## triclinic B22H28N2O6 [P-1, no. 2]
ML-r²SCAN+rVV10 results
electron DOS mass m_de: 6.3 m_0

## tetragonal YAgZnGa2 [I-4m2, no. 119]
ML-r²SCAN results
hyperbolic window width: 0.000 eV

## orthorhombic Nd3Gd5O12 [I212121, no. 24]
ML-r²SCAN results
energy distance to the next-lowest conduction band with the same spin orientation: 0.38 eV

## monoclinic AgGeTe3 [Cc, no. 9]
ML-r²SCAN+rVV10 shifted to the HSE06 gap results
Δn(589 nm): 0.76

## monoclinic Pd3InTe [P21/m, no. 11]
ML-r²SCAN results
electronic density of states N(E_F) with SO coupling: 0.371 per eV per atom

## Au7Ba2Sb2 [C2/m]
ML-r²SCAN results
ρλ figure of merit along the worst transport axis: 69 ×10⁻¹⁶ Ω m²

## monoclinic V9Ga4B3N18O6 [C2/c, no. 15]
ML-r²SCAN results
birefringence Δn: 0.435

## Rb4K2Zr2Se2BrClF8 [P4mm]
ML-r²SCAN results
Young's modulus of elasticity: 26.2 GPa

## tetragonal Rh2Ni3As2 [P-4m2, no. 115]
ML-r²SCAN results
max. atomic moment: 0.325 μB

## monoclinic K2SbAsSe4 [C2, no. 5]
ML-DD-r²SCANH with spin-orbit coupling results
E_g^dir − E_g (DD-r2SCANH): 0.104 eV

## rhombohedral BiGeTe3 [R-3, no. 148], substitutional F impurity at the Te site
ML-r²SCAN+rVV10 with HSE06 band edges results
remark: further charges may be stable
donor level (0/+1) below E_c: 0.20 eV

## SrCa2Cu2Ge2 [R-3m]
ML-r²SCAN results
unscreened plasma energy (minimum over polarisation directions): 1.66 eV

## Sb2S3(100) on top of BaO(100), coincidence cell 2
ML-r²SCAN+rVV10 results
minimum atom–atom distance between film and substrate: 2.71 angstrom

## orthorhombic NdZr6Al2O15 [Pbam, no. 55]
ML-r²SCAN+U and HSE06 results
electronic zero-frequency reflectivity R(0): 0.165

## monoclinic BaIn11Cu [C2/m, no. 12]
ML-r²SCAN results
absorptive part ε_2 of the complex permittivity for 633 nm light: 23.6

## tetragonal Sn2Au7Ge [P-4m2, no. 115]
ML-r²SCAN results
ρ × λ (best axis): 13.8 ×10⁻¹⁶ Ω m²

## Ca6Ir2Au [Immm]
ML-r²SCAN results
absorption cross section per unit volume of a small sphere in water from 700 to 1350 nm: 6.48 μm²/μm³

## triclinic Cs9AgPb12Au2 [P1, no. 1]
ML-r²SCAN results
V/N: 45.0 Å³ per atom

## orthorhombic SrCa8In2P6 [Amm2, no. 38]
ML-r²SCAN+rVV10 results
imaginary part of the interband dielectric function at 1.5 eV: 3.81

## hexagonal Ag3Sn2B4 [P63/mmc, no. 194]
ML-r²SCAN results
intensity reflection coefficient at 450 nm: 56.1 %

## orthorhombic Sr8ZrGe3PtRh2 [Pmm2, no. 25]
ML-r²SCAN results
imaginary part of the interband dielectric function at 3 eV: 9.3

## triclinic LiAcW2O8 [P-1, no. 2]
ML-r²SCAN results
width of the largest phonon bandgap: 60 cm⁻¹

## hexagonal LiBeAg3B2F12 [P63, no. 173]
ML-r²SCAN results
highest long-wavelength LO phonon frequency ω_LO: 1171 cm⁻¹

## MgAgAu [I4/mmm]
ML-r²SCAN results
localized surface plasmon resonance quality factor −ε_1/ε_2 at 633 nm: 2.73

## monoclinic C12H18IZn [P21, no. 4]
ML-r²SCAN + SOC results
linear-in-k valence-band spin-splitting parameter: 0.1110 eV Å

## amorphous antimony-phosphorus-selenium-sulfur (58 at.% Sb, 18 at.% P, 9 at.% Se and 15 at.% S)
ML-r²SCAN+rVV10 results
remark: a learned potential made the glass
average coordination number: 2.9

## orthorhombic Ca2NbWN5 [Cmc21, no. 36], temperature: 300 K
ML-r²SCAN results
median phonon mean free path for heat conduction: 15.2 nm

## monoclinic TlPbCdBr5 [P21/c, no. 14]
ML-r²SCAN+rVV10 results
transverse sound velocity: 1.143 km/s

## orthorhombic Li2Ag2TiSe4 [C222, no. 21]
ML-r²SCAN+rVV10 shifted to the HSE06 gap results
n(589 nm): 2.67

## tetragonal Pd2MoIr9 [P4/mmm, no. 123]
ML-r²SCAN results
binding energy per atom relative to free atoms (SOC included): 6.01 eV atom⁻¹

## Y3AgSn3 [C2/m]
ML-r²SCAN results
binding energy per atom relative to free atoms (SOC included): 4.21 eV atom⁻¹

## monoclinic ScGaHfO5 [Pm, no. 6], temperature: 300 K
ML-r²SCAN results
c-axis lattice thermal conductivity: 8.3 W/(m·K)